Neural-network predictions

Q: What does ML-r²SCAN+rVV10 with HSE06 band edges give for a tetragonal ZrO2(100)/cubic MgO(100) junction?
A: The valence band discontinuity ΔE_v (positive if higher in ZrO2) is -0.2 eV.

Q: What does ML-r²SCAN+rVV10 with HSE06 band edges give for a cubic K2SnCl6(110)/cubic Ar(111) junction?
A: The valence band discontinuity ΔE_v (positive if higher in K2SnCl6) is 2.8 eV.

Q: What does ML-r²SCAN+rVV10 with HSE06 band edges give for P63/mmc MoS2(0001) on Pmc21 ScAlN2(110) [wurtzite (10-10)]?
A: The valence band discontinuity ΔE_v (positive if higher in MoS2) is -0.2 eV.

Q: What does ML-r²SCAN+rVV10 with HSE06 band edges give for an orthorhombic Zn2SnO4(100) [spinel (110)]/hexagonal ZnO(10-10) junction?
A: The valence band discontinuity ΔE_v (positive if higher in Zn2SnO4) is -0.1 eV.

Task: estimate the ML-r²SCAN+rVV10 with HSE06 band edges result for a rhombohedral RbTbSe2(10-11)/cubic SrSnO3(110) junction, lattice match 2 (remark: 4f levels left out).
Answer: valence band discontinuity ΔE_v (positive if higher in RbTbSe2) 2.4 eV

Task: estimate the ML-r²SCAN+rVV10 with HSE06 band edges result for a cubic SrZrO3(100)/rhombohedral MgTiO3(0001) junction, lattice match 2.
Answer: valence band discontinuity ΔE_v (positive if higher in SrZrO3) 1.4 eV

Task: estimate the ML-r²SCAN+rVV10 with HSE06 band edges result for an orthorhombic Sr2SnS4(010)/monoclinic BiVO4(11-1) junction.
Answer: valence band discontinuity ΔE_v (positive if higher in Sr2SnS4) 0.9 eV

Q: What does ML-r²SCAN+rVV10 with HSE06 band edges give for a tetragonal CuAlTe2(001)/tetragonal BaTiO3(100) junction?
A: The valence band discontinuity ΔE_v (positive if higher in CuAlTe2) is 0.8 eV.

Q: What does ML-r²SCAN+rVV10 with HSE06 band edges give for P63/mmc GaS(0001) on R-3 CaSnO3(0001)?
A: The valence band discontinuity ΔE_v (positive if higher in GaS) is -0.2 eV.

Q: What does ML-r²SCAN+rVV10 with HSE06 band edges give for an orthorhombic LaYO3(100)/monoclinic InNbO4(110) junction?
A: The valence band discontinuity ΔE_v (positive if higher in LaYO3) is 0.6 eV.

Task: estimate the ML-r²SCAN+rVV10 with HSE06 band edges result for a tetragonal PrSF(001)/tetragonal ZrO2(001) junction, lattice match 3 (remark: 4f levels left out).
Answer: valence band discontinuity ΔE_v (positive if higher in PrSF) 2.1 eV

Task: estimate the ML-r²SCAN+rVV10 with HSE06 band edges result for Fm-3m NdN(100) on P-1 Fe3Al2Si3(001) (remark: 4f levels left out).
Answer: valence band discontinuity ΔE_v (positive if higher in NdN) -0.7 eV

Task: estimate the ML-r²SCAN+rVV10 with HSE06 band edges result for P-4m2 AlInAs2(112) [zincblende (110)] on Imma Zn2SnO4(010) [spinel (110)].
Answer: valence band discontinuity ΔE_v (positive if higher in AlInAs2) 2.2 eV

Q: What does ML-r²SCAN+rVV10 with HSE06 band edges give for a cubic Cu3VS4(100)/rhombohedral RbLaS2(0001) junction?
A: The valence band discontinuity ΔE_v (positive if higher in Cu3VS4) is -0.1 eV.

Task: estimate the ML-r²SCAN+rVV10 with HSE06 band edges result for a trigonal Tm2O2S(0001)/orthorhombic MgGeN2(100) junction (remark: 4f levels left out).
Answer: valence band discontinuity ΔE_v (positive if higher in Tm2O2S) -0.1 eV

Task: estimate the ML-r²SCAN+rVV10 with HSE06 band edges result for a cubic RbBr(100)/tetragonal InGaSb2(100) [zincblende (110)] junction.
Answer: valence band discontinuity ΔE_v (positive if higher in RbBr) -3.0 eV

Q: What does ML-r²SCAN+rVV10 with HSE06 band edges give for a tetragonal ZrO2(101)/orthorhombic Cu2CdSiSe4(110) junction?
A: The valence band discontinuity ΔE_v (positive if higher in ZrO2) is -3.0 eV.

Q: What does ML-r²SCAN+rVV10 with HSE06 band edges give for an orthorhombic OsP2(101)/hexagonal CaIn2P2(10-10) junction?
A: The valence band discontinuity ΔE_v (positive if higher in OsP2) is -1.1 eV.

Task: estimate the ML-r²SCAN+rVV10 with HSE06 band edges result for a cubic KI(110)/rhombohedral CuInO2(11-20) junction.
Answer: valence band discontinuity ΔE_v (positive if higher in KI) -1.1 eV

Task: estimate the ML-r²SCAN+rVV10 with HSE06 band edges result for a cubic Gd2Sn2O7(110)/tetragonal ZnP2(001) junction, lattice match 2 (remark: 4f levels left out).
Answer: valence band discontinuity ΔE_v (positive if higher in Gd2Sn2O7) -2.3 eV

Q: What does ML-r²SCAN+rVV10 with HSE06 band edges give for I4/mcm TlInSe2(100) on P42/mnm TiO2(110)?
A: The valence band discontinuity ΔE_v (positive if higher in TlInSe2) is 2.3 eV.

Q: What does ML-r²SCAN+rVV10 with HSE06 band edges give for an orthorhombic SrV2O6(001)/cubic AlAs(110) junction?
A: The valence band discontinuity ΔE_v (positive if higher in SrV2O6) is -3.3 eV.

Task: estimate the ML-r²SCAN+rVV10 with HSE06 band edges result for a tetragonal MgGeAs2(001)/tetragonal LaOCl(001) junction.
Answer: valence band discontinuity ΔE_v (positive if higher in MgGeAs2) 3.0 eV

Q: What does ML-r²SCAN+rVV10 with HSE06 band edges give for a trigonal La2O3(0001)/tetragonal AuBr(001) junction?
A: The valence band discontinuity ΔE_v (positive if higher in La2O3) is -0.5 eV.